ML-r2SCAN+rVV10 gives SeNClF<sub>5</sub> in #11 an estimated gap slope with log volume of 0.39 eV.
ML-r2SCAN+U gives ZnBiF<sub>5</sub> in #15 an estimated gap slope with log volume of -0.21 eV.